Neural-network predictions for materials that may not exist:

## amorphous CaCoBP (atomic ratio Ca:Co:B:P = 26:16:14:44)
ML-DFT (r2SCAN) results
remark: a learned potential made the glass
density: 3.3 g/cm3

## amorphous Zr–Ba–O (29.8 at.% Zr, 5.3 at.% Ba and 64.9 at.% O)
ML-r2SCAN+rVV10 results
remark: a learned potential made the glass
density: 5.4 g/cm3

## amorphous Ta64Fe23P13 oxide
ML-r2SCAN+rVV10 results
remark: a learned potential made the glass
density: 6.4 g/cm3

## amorphous SrSe (atomic ratio Sr:Se = 55:45)
ML-r2SCAN+rVV10 results
remark: a learned potential made the glass
density: 4.3 g/cm3

## amorphous Y–Ta–Hf–O (32.5 at.% Y, 3.1 at.% Ta, 2.7 at.% Hf and 61.8 at.% O)
ML-r2SCAN+rVV10 results
remark: a learned potential made the glass
density: 5.8 g/cm3

## amorphous Ta–Sr–Zr–O–N (15.3 at.% Ta, 11.5 at.% Sr, 10.4 at.% Zr, 47.1 at.% O and 15.7 at.% N)
ML-r2SCAN+rVV10 results
remark: a learned potential made the glass
density: 6.5 g/cm3

## amorphous Ta–Bi–O (21.6 at.% Ta, 9.7 at.% Bi and 68.7 at.% O)
ML-r2SCAN+rVV10 results
remark: a learned potential made the glass
density: 8.1 g/cm3

## amorphous Ta–B–Hf–O (18.6 at.% Ta, 10.9 at.% B, 2.6 at.% Hf and 67.9 at.% O)
ML-r2SCAN+rVV10 results
remark: a learned potential made the glass
density: 6.2 g/cm3